# Neural-network predictions for known or invented materials (not simulated directly)

- W$_{3}$Au/a-HfO$_{2}$ interface: ML-r2SCAN (remark: a learned potential made the glass) work per unit area to separate the interface without relaxation 1.9 J/m2
- Ra2CoNb2O8 (space group C2/c): ML-HSE06 estimated E$_{gap}$ 4.1 eV
- SrZrO3/KTaO3 on La0.5Bi0.5ScO3(001): an ML model of a dielectric-dependent hybrid + spin-orbit coupling (remark: this method failed a lab check) conduction band step from SrZrO$_{3}$ to KTaO$_{3}$ -1.9 eV
- BaRu/a-HfO$_{2}$ interface: ML-r2SCAN (remark: a learned potential made the glass; this method failed a lab check) effective workfunction Φ$_{eff}$ 3.3 eV
- nickel chromate (NiCrO$_{4}$) (space group Cmcm), (112) surface plane, from the bulk band edges: ML-r2SCAN+U IP 8.0 eV
- cation-ordered rock-salt Li$_{3}$NbO$_{4}$(100)/cubic CaS(100) heterojunction: ML-r2SCAN+rVV10 with HSE06 band edges valence band step from CaS to Li$_{3}$NbO$_{4}$ -2.3 eV
- Ta$_{2}$Rh (space group P4/mbm): ML-r2SCAN estimated E$_{gap}$ 0.0 eV
- Ti$_{2}$VRh$_{5}$ (space group P4/mmm): ML-r2SCAN shear modulus μ 102 GPa
- Ca2YIn3S8 (space group P4/mmm), at 300 K: ML-r2SCAN+U isotopically pure lattice thermal conductivity 3.2 W m-1 K-1
- interface of SrSn$_{0.5}$Zr$_{0.5}$O$_{3}$ with SrGe$_{0.75}$Hf$_{0.25}$O$_{3}$ grown on K$_{0.5}$Na$_{0.5}$NbO$_{3}$(001): an ML model of a dielectric-dependent hybrid + spin-orbit coupling (remark: this method failed a lab check) valence band step from SrHf$_{0.25}$Ge$_{0.75}$O$_{3}$ to SrZr$_{0.5}$Sn$_{0.5}$O$_{3}$ -0.7 eV
- interface of β-Sc$_{1.5}$Al$_{0.5}$O$_{3}$ with β-In$_{0.25}$Al$_{0.75}$GaO$_{3}$ grown on β-In$_{0.25}$Ga$_{1.75}$O$_{3}$(010): an ML model of a dielectric-dependent hybrid + spin-orbit coupling (remark: this method failed a lab check) conduction band step from β-Al$_{0.5}$Sc$_{1.5}$O$_{3}$ to β-Al$_{0.75}$In$_{0.25}$GaO$_{3}$ -1.0 eV
- Al(111) coating on Ti-ended aluminium diboride-type TiB$_{2}$(0001): ML-r2SCAN+rVV10 (remark: this method failed a lab check) interface separation energy 4.0 J/m2
- Ba$_{2}$PtZrO$_{6}$ (space group Fm$\bar{3}$m): ML-r2SCAN0 ε$_{∞}$ 4.8
- VH$_{2}$ deposited on β-Ga$_{2}$O$_{3}$(001): ML-r2SCAN with HSE06 band edges (remark: this method failed a lab check) n-type Schottky barrier height 0.4 eV
- LiSrAsS$_{3}$ (space group P2$_{1}$/c), (100) surface plane: ML-r2SCAN IP 5.4 eV
- interface of GaSb$_{0.75}$As$_{0.25}$ with GaSb grown on InSb(001): ML-HSE06 + spin-orbit coupling (remark: this method failed a lab check) valence band step from GaSb to GaAs$_{0.25}$Sb$_{0.75}$ 0.0 eV
- amorphous Sb6Ge5Se89: ML-r2SCAN (remark: a learned potential made the glass) zero-frequency dielectric constant 10
- orthorhombic InGaN$_{2}$(010) [wurtzite (10-10)]/cubic ScN(100) heterojunction: ML-r2SCAN+rVV10 with HSE06 band edges valence band step from ScN to InGaN$_{2}$ -0.9 eV
- interface of Ga$_{0.0625}$Al$_{0.9375}$Sb with Ga$_{0.4375}$In$_{0.5625}$As grown on In$_{0.25}$Ga$_{0.75}$As(001): ML-HSE06 + spin-orbit coupling (remark: this method failed a lab check) conduction band step from Al$_{0.9375}$Ga$_{0.0625}$Sb to In$_{0.5625}$Ga$_{0.4375}$As -0.6 eV
- RbNaFe$_{2}$O$_{4}$ (space group P2), (10$\bar{2}$) surface plane: ML-r2SCAN+rVV10 IP 3.7 eV
- HfFeSi$_{3}$ (space group Pnma), (210) surface plane: ML-r2SCAN surface energy γ 1.8 J/m2
- Y$_{3}$Cr/a-ZrO$_{2}$ interface: ML-r2SCAN (remark: a learned potential made the glass; this method failed a lab check) effective workfunction Φ$_{eff}$ 3.6 eV
- Fd-3m LaRh2(110) on R-3 MgPdF6(01-12): ML-r2SCAN+rVV10 with HSE06 band edges (remark: this method failed a lab check) n-type Schottky barrier height 0.8 eV
- Cu$_{2}$TiS$_{4}$ (space group Imma): ML-HSE06 estimated E$_{gap}$ 0.0 eV
- copper cadmium germanium sulfide (Cu$_{2}$CdGeS$_{4}$) (space group Pmn2$_{1}$), substitutional antimony impurity at the germanium site: ML-r2SCAN with HSE06 band edges (remark: further charges may be stable) donor level (1+/0) above E$_{v}$ 0.9 eV
- amorphous Zr-Sr-Te-O (cation ratio Zr:Sr:Te = 49:37:14): ML-r2SCAN (remark: a learned potential made the glass) zero-frequency dielectric constant 17
- Sr3LaO3Re (space group Immm): ML-PBE0 formation enthalpy -2.0 eV per atom
- interface of Al$_{0.1875}$In$_{0.8125}$As with Al$_{0.375}$In$_{0.625}$As grown on InP(001): ML-HSE06 + spin-orbit coupling (remark: this method failed a lab check) conduction band step from In$_{0.8125}$Al$_{0.1875}$As to In$_{0.625}$Al$_{0.375}$As 0.3 eV
- Sr$_{2}$P$_{2}$Sb$_{6}$ (space group P2$_{1}$/c), neutral missing phosphorus atom, P-rich growth conditions: ML-r2SCAN+rVV10 energy of formation 1.1 eV
- cobalt hydrogencyanamide (CoC$_{2}$N$_{4}$H$_{2}$) (space group Pnnm): ML-r2SCAN bulk modulus B 35 GPa
- K-doped Ag at 450 K: ML-r2SCAN ΔG$_{seg}$ at grain boundaries -0.9 eV
- stack of two PdSSe monolayers: ML-r2SCAN+rVV10 (remark: this method failed a lab check) separation energy per unit area 0.41 J/m2